tetragonal NbPdRh₂ (I4/mmm, No. 139) by ML-r2SCAN → average acoustic velocity 3.49 km/s
trigonal Si₂Sn₃GeTe₁₂ (P3, No. 143) by ML-r²SCAN+rVV10 and r²SCAN → electron Fröhlich coupling constant 0.48
rhombohedral CaZr(SeO₄)₃ (R3c, No. 161) by ML-r2SCAN → hole effective mass along [001] 9.7 mₑ
trigonal CsTlPbF₆ (P312, No. 149) by ML-r2SCAN → basal-plane hole effective mass 10.4 mₑ